Estimates for ideal, clean interfaces

crystal, method, remark, work of separation [J/m²]
perovskite PrScO3(100) covered by orthorhombic LaGaO3(100), ML-estimated r2SCAN+rVV10, -, 3
hexagonal BaAgSb(0001) covered by cubic Mg2Sn(111), ML-estimated r2SCAN+rVV10, -, 0.89
rhombohedral La4Ti3O12(01-12) covered by L12 VIr3(111), ML-estimated r2SCAN+rVV10, this method failed a lab check: work of separation, 1.81
Pm-3m LaMg(100) on R-3m Sb(01-15), ML-estimated r2SCAN+rVV10, -, 2.33
P4/mmm SrNb4O6(001) on P63/mmc Zr(10-11), ML-estimated r2SCAN+rVV10, -, 2.32
hexagonal VP(10-10) covered by cubic LaNi2(100), ML-estimated r2SCAN+rVV10, -, 3
cubic YB12(111) covered by cubic Cu3Au(111), ML-estimated r2SCAN+rVV10, -, 3.82
I4/mcm Co2B(101) on Pnna BiTaO4(010), ML-estimated r2SCAN+rVV10, this method failed a lab check: work of separation, 0.61
tetragonal CaMoO4(101) covered by hexagonal Be(10-11), ML-estimated r2SCAN+rVV10, this method failed a lab check: work of separation, 0.81
tetragonal Ba3SiO5(001) covered by cubic ScN(100), ML-estimated r2SCAN+rVV10, -, 0.82
tetragonal TaAs(103) covered by orthorhombic RuB2(001), ML-estimated r2SCAN+rVV10, -, 2.73
Rh(111) on YTaO4(010) (M′-fergusonite structure), ML-estimated r2SCAN+rVV10, this method failed a lab check: a work of adhesion's change between two substrates, 0.96
P4/mmm CoPt(101) on P2/c ScTaO4(010), ML-estimated r2SCAN+rVV10, this method failed a lab check: work of separation, 1.02
cubic LuPd(110) covered by cubic SrTl(100), ML-estimated r2SCAN+rVV10, -, 1.79
Fm-3m InTe(100) on Fd-3m ZnAl2S4(100), ML-estimated r2SCAN+rVV10, this method failed a lab check: work of separation, 0.27
hexagonal NiSb(10-11) covered by orthorhombic AuSn4(001), ML-estimated r2SCAN+rVV10, -, 1.74
orthorhombic CaTiO3(100) covered by cubic BN(110), ML-estimated r2SCAN+rVV10, -, 1.05
cubic HfN(100) covered by L10 MnPt(001), ML-estimated r2SCAN+rVV10, -, 2.66
orthorhombic Rb2S3(100) covered by hexagonal V2AlC(0001), ML-estimated r2SCAN+rVV10, this method failed a lab check: work of separation, 2.59
cubic SrHg(110) covered by hexagonal MgB2(0001), ML-estimated r2SCAN+rVV10, -, 2.56
hexagonal Ti(10-11) covered by rhombohedral Ni3S2(01-12), ML-estimated r2SCAN+rVV10, -, 4.25
B2 TiRe(111) covered by CsCl-type NdZn(110), ML-estimated r2SCAN+rVV10, -, 3.55
orthorhombic Nb2B3(010) covered by tetragonal Co2B(101), ML-estimated r2SCAN+rVV10, -, 4.92
hexagonal YCuO2(11-20) covered by L-Mg2NF(001), ML-estimated r2SCAN+rVV10, -, 1.4